Surrogate-model predictions

Crystal, Functional, Remark, Work of separation [J/m²]
Co2FeAl(110) [Fm-3m]/TiAl3(001) [I4/mmm] interface, ML-r2SCAN+rVV10, -, 3.82
Pm-3m HoHg(100) on P63/mcm Nb5N6(0001), ML-r2SCAN+rVV10, -, 3.26
V6Si5(010) [Ibam]/Cu(110) [Fm-3m] interface, ML-r2SCAN+rVV10, -, 3.32
AlInN2(100) [Pmc2_1] [wurtzite (11-20)]/CuScO2(11-22) [P6_3/mmc] interface, ML-r2SCAN+rVV10, -, 2.79
YSi2(101) [I4_1/amd]/MoO3(100) [Pnma] interface, ML-r2SCAN+rVV10, this method failed a lab check: work of separation, 2.66
I4/mmm In(101) on Fd-3m YIr2(100), ML-r2SCAN+rVV10, -, 2.75
SrCO3(001) [Pnma]/CuGaS2(101) [I-42d] interface, ML-r2SCAN+rVV10, -, 0.48
CsAu(100) [Pm-3m]/ZnTe(110) [F-43m] interface, ML-r2SCAN+rVV10, -, 0.64
NiSi2(111) [Fm-3m]/TiTe2(0001) [P-3m1] interface, ML-r2SCAN+rVV10, -, 0.76
P42/mnm IrO2(100) on Fm-3m Rh(110), ML-r2SCAN+rVV10, -, 3.04
I4/mmm NbGa3(112) on Pna21 CdP2(100), ML-r2SCAN+rVV10, this method failed a lab check: work of separation, 1.48
MoSi2(110) [I4/mmm]/MgB2(10-10) [P6/mmm] interface, ML-r2SCAN+rVV10, -, 3.47
NbRu(111) [P4/mmm]/PrMg(100) [Pm-3m] interface, ML-r2SCAN+rVV10, -, 3.62
Pb(100) [Fm-3m]/LiCl(100) [Fm-3m] interface, ML-r2SCAN+rVV10, this method failed a lab check: work of separation, 0.29
Zr5Al3C(10-10) [P6_3/mcm]/Ti3AlC(110) [Pm-3m] interface, ML-r2SCAN+rVV10, -, 3.53
Ibam SiS2(010) on R-3m RbLuO2(0001), ML-r2SCAN+rVV10, -, 0.19
BN(110) [F-43m]/ScPtSb(100) [F-43m] interface, ML-r2SCAN+rVV10, -, 0.93
Ir3Si4(100) [Pnma]/MgBe2N2(10-11) [P-3m1] interface, ML-r2SCAN+rVV10, this method failed a lab check: work of separation, 1.08
Pm-3m NiAl(110) on Fm-3m Co2FeGa(100), ML-r2SCAN+rVV10, -, 3.55
HgCdTe2(100) [P-4m2] [zincblende (110)]/AgCuS(010) [Cmcm] interface, ML-r2SCAN+rVV10, -, 0.54
TiB2(0001) [P6/mmm]/W2B(211) [I4/mcm] interface, ML-r2SCAN+rVV10, -, 6
V(110) deposited on andalusite-structured Al2SiO5(101), ML-r2SCAN+rVV10, this method failed a lab check: a work of adhesion's change between two substrates, 1.83
NiSb(0001) [P6_3/mmc]/LiPb(11-20) [R-3m] interface, ML-r2SCAN+rVV10, -, 1.93
HfRu(111) [Pm-3m]/HfN(100) [Fm-3m] interface, ML-r2SCAN+rVV10, -, 3.36